Properties predicted by machine learning for real and hypothetical materials (not simulated directly)

| compound | method | remark | formation energy [eV/atom] |
|---|---|---|---|
| amorphous Sn57Si29Ge14 oxide | ML-r2SCAN+rVV10 | a learned potential made the glass | -2.03 |
| amorphous Ge$_{0.11}$S$_{0.89}$ | ML-r2SCAN+rVV10 | a learned potential made the glass | -0.03 |